ML-hybrid DFT (HSE06) gives V on Rb's site in Rb2KUTe4 (space group P2/m) (remark: further charges may be stable) an E(+1/0) - E_VBM of 0.9 eV.
ML-r2SCAN+rVV10 predicts that monolayer HfS2 on Sb(0001) has an energy per unit area to separate the interface into unrelaxed slabs of 0.3 J m⁻².
ML-r2SCANh gives Ra4Sr2Sn3O12 (space group P42/mnm) a high-frequency dielectric constant of 3.8.
ML-DFT (r2SCAN) gives the (10-14) surface of Zr3Pd4V (space group R-3m) a surface energy of 1.7 J m⁻².
ML-DD-RSH-CAM gives S on Se's site in Ca2SeS4 (space group Pnma) (remark: further charges may be stable) an E(+1/0) - E_VBM of 0.7 eV.
ML-DD-RSH-CAM predicts that a molybdenum-for-arsenic substitution in ZnSiAsP (space group I2_12_12_1, orthorhombic) (remark: further charges may be stable) has an E(0/−1) - E_VBM of 1.2 eV.
ML-r2SCAN+U+rVV10 predicts that KAlVF6 (space group Imma, orthorhombic) has an electron band mass of 0.6 m₀.
an ML model of a dielectric-dependent hybrid with spin–orbit coupling gives β-Al1.5In0.5O3/β-In0.5Ga1.5O3 on β-Al0.5Ga1.5O3(−201) (remark: this method failed a lab check) a band offset CBM(β-In0.5Ga1.5O3) − CBM(β-Al1.5In0.5O3) of -1.2 eV.
ML-hybrid DFT (HSE06) gives LiTaW3O12 (space group R-3c, rhombohedral) a formation energy per atom of -2.3 eV per atom.
ML-DFT (r2SCAN) predicts that GaFeAs2 (space group Pmc2_1, orthorhombic) has a G of 42 GPa.
ML-RPBE gives the Hf2Cd2N(10-11) surface (space group P-3m1, trigonal) an energy of adsorption of COOH (GGA-RPBE) of -1.6 eV.
ML-DFT (r2SCAN) predicts that Rb2NpSnTe4 (space group P2/m, monoclinic) (temp. 300 K) has a lattice thermal conductivity without isotope scattering of 0.9 W/m·K.
ML-DFT (r2SCAN) gives the In2As2Pt2Rh3(113) surface (space group Cmcm, orthorhombic) a vacuum work function of 4.7 eV.
ML-r2SCAN+rVV10 predicts that amorphous 68SnO2-19WO3-13GeO2 (mol%) (remark: a learned potential made the glass) has a Young's modulus (Y) of 96 GPa.
ML-r2SCAN+U predicts that Sr2NbMoO6 (space group Fm-3m) has an effective mass of holes of 1.5 m₀.
ML-DFT (r2SCAN) predicts that the (100) surface of PbSnO (space group P4/nmm) has a vacuum work function of 3.8 eV.
ML-r2SCAN, quasi-harmonic to first order predicts that Y4Pd12P (space group Im-3m, cubic) has a mean linear thermal expansion coefficient at room temperature from r2SCAN of 13 ppm/K.
ML-HSE06 with spin–orbit coupling predicts that the GaSb0.75As0.25/Al0.6875Ga0.3125As0.625Sb0.375 heterojunction grown on InP(110) (remark: this method failed a lab check) has a band offset VBM(GaAs0.25Sb0.75) − VBM(Al0.6875Ga0.3125As0.625Sb0.375) of 0.6 eV.
ML-DFT (r2SCAN) predicts that Y4CaAl3 (space group P4/mmm, tetragonal) has a G of 33 GPa.
ML-DFT (r2SCAN) predicts that amorphous 57.1B2O3-21.4Y2O3-21.4TeO2 (mol%) (remark: a learned potential made the glass) has a static dielectric constant of 9.
ML-DFT (r2SCAN) predicts that the Zr6BBi2(10-10) surface (space group P-62m, hexagonal) has a vacuum work function of 3.7 eV.
ML-r2SCAN+rVV10 predicts that amorphous Sb27S53Hf20 (remark: a learned potential made the glass) has a formation energy of -0.8 eV per atom.
ML-DFT (r2SCAN) gives ZrO2 covered by AlLa (remark: a learned potential made the glass) a work per unit area to separate the interface without relaxation of 3.1 J m⁻².
ML-DFT (r2SCAN) predicts that the CsRbMgF4(100) surface (space group I4mm, tetragonal) (from the bulk band edges) has an ionization potential of 6.7 eV.
ML-DFT (r2SCAN) predicts that Li4AlSbO6 (space group Pccn, orthorhombic) has an effective mass of holes of 2.9 m₀.
ML-DFT (r2SCAN) gives Ho3Al3SnPt5Pb (space group P-62m, hexagonal) a ħω_p of 3.7 eV.
ML-hybrid DFT (HSE06) predicts that Tl2MgSiTe4 (space group I-42m) has a high-frequency dielectric constant of 9.
ML-DFT (r2SCAN) gives Bi2Ir2Sn (space group Cmmm) a ħω_p of 5.0 eV.
ML-DFT (r2SCAN) predicts that NaLi7Mg48Sc8O64 (space group I4/mmm, tetragonal) has an estimated bandgap energy of 4.9 eV.
ML-r2SCAN+rVV10 gives the CuAgBiBS2(100) surface (space group C2/m, monoclinic) a surface energy of 0.3 J m⁻².
ML-r2SCAN, quasi-harmonic to first order gives Ti5TaO12 (space group C2/m, monoclinic) a mean linear thermal expansion coefficient at room temperature from r2SCAN of 9 ppm/K.
ML-r2SCAN+rVV10 gives cubic LaB6(111) on top of cubic NiMnSb(100) (remark: this method failed a lab check) a work per unit area to separate the interface into two free surfaces of 2.3 J m⁻².